Predictions of a model fitted to DFT (not calculations):

Calculations on the B-terminated TiB2(0001)/Pd(111) interface with ML-r²SCAN+rVV10 (remark: this method failed a lab check) yield a work of separation of 4.5 J/m². With ML-r²SCAN+rVV10, we obtain for the Mo2C(110)/Cu(001) interface (remark: this method failed a lab check) a work of separation of 3.5 J/m². Calculations on the MgCO3(10−14)/Ti(0001) interface with ML-r²SCAN+rVV10 (remark: this method failed a lab check) yield a work of separation of 1.5 J/m². Calculations on the ZrO2-terminated BaZrO3(001)/Ta(110) interface with ML-r²SCAN+rVV10 (remark: this method failed a lab check) yield a work of separation of 1.8 J/m². Calculations on the MoB2(10−14)/Ni(001) interface with ML-r²SCAN+rVV10 (remark: this method failed a lab check) yield a work of separation of 4.3 J/m². With ML-r²SCAN+rVV10, we obtain for Pb(001) on SrF2(110) (fluorite structure) (remark: this method failed a lab check) a work of separation of 0.3 J/m². With ML-r²SCAN+rVV10, we obtain for the BeAl2O4(101)/Re(0001) interface (remark: this method failed a lab check) a work of separation of 1.5 J/m². With ML-r²SCAN+rVV10, we obtain for the Hf-terminated SrHfO3(010)/Zn(0001) interface (remark: this method failed a lab check) a work of separation of 0.8 J/m². With ML-r²SCAN+rVV10, we obtain for the WB(110)/Ag(001) interface (remark: this method failed a lab check) a work of separation of 2.2 J/m². Calculations on the Ti2N(111)/Ru(0001) interface with ML-r²SCAN+rVV10 (remark: this method failed a lab check) yield a work of separation of 4.1 J/m². With ML-r²SCAN+rVV10, we obtain for the LaAlO3(10−14)/Sc(0001) interface (remark: this method failed a lab check) a work of separation of 2.1 J/m². With ML-r²SCAN+rVV10, we obtain for Cu(111) on B-ended ReB2(0001) (rhenium diboride structure) (remark: this method failed a lab check) a work of separation of 2.7 J/m². With ML-r²SCAN+rVV10, we obtain for the TiC(110)/Be(0001) interface (remark: this method failed a lab check) a work of separation of 4.1 J/m². With ML-r²SCAN+rVV10, we obtain for the C49-structured TiSi2(111)/Pd(111) interface (remark: this method failed a lab check) a work of separation of 4.1 J/m². Calculations on the MoN(10−11)/Nb(110) interface with ML-r²SCAN+rVV10 (remark: this method failed a lab check) yield a work of separation of 4.6 J/m². Calculations on the Sn-terminated Zr2SnC(0001)/Cd(0001) interface with ML-r²SCAN+rVV10 (remark: this method failed a lab check) yield a work of separation of 1.4 J/m². Calculations on Cr(110) on Li2CO3(001) (zabuyelite structure) with ML-r²SCAN+rVV10 (remark: this method failed a lab check) yield a work of separation of 0.5 J/m². Calculations on the Zr-terminated SrZrO3(101)/Cu(111) interface with ML-r²SCAN+rVV10 (remark: this method failed a lab check) yield a work of separation of 1.2 J/m². Calculations on Al(001) on TiSi-ended Ti5Si3(0001) (Mn5Si3 structure) with ML-r²SCAN+rVV10 (remark: this method failed a lab check) yield a work of separation of 2.6 J/m². With ML-r²SCAN+rVV10, we obtain for the ZnGa2O4(001)/Pd(001) interface (remark: this method failed a lab check) a work of separation of 1.4 J/m². Calculations on the Mo-terminated MoC(0001)/Ir(001) interface with ML-r²SCAN+rVV10 (remark: this method failed a lab check) yield a work of separation of 6.2 J/m². With ML-r²SCAN+rVV10, we obtain for the corundum-structured Ga2O3(01−12)/Na(110) interface (remark: this method failed a lab check) a work of separation of 1.3 J/m². Calculations on Ta(110) on B-ended MgB2(0001) (aluminium diboride structure) with ML-r²SCAN+rVV10 (remark: this method failed a lab check) yield a work of separation of 6.5 J/m². Calculations on the HfSiO4(100)/Cu(111) interface with ML-r²SCAN+rVV10 (remark: this method failed a lab check) yield a work of separation of 0.8 J/m².